According to ML-r2SCAN+rVV10 with HSE06 band edges, cubic K2Te(110) on top of cubic Cu3NbS4(100) has a valence offset (film less substrate) of 0.8 eV.
At the ML-r2SCAN+rVV10 with HSE06 band edges level, orthorhombic Pb3O4(100) on top of trigonal CaSb2O6(10-12) shows a valence offset (film less substrate) of 1.9 eV.
According to ML-r2SCAN+rVV10 with HSE06 band edges, tetragonal SnO(001) on top of orthorhombic Ca3SiO(001) has a valence offset (film less substrate) of -0.7 eV.
According to ML-r2SCAN+rVV10 with HSE06 band edges, rhombohedral SrNiF6(11-20) on top of rhombohedral GeSb2Te4(0001) has a valence offset (film less substrate) of -3.6 eV.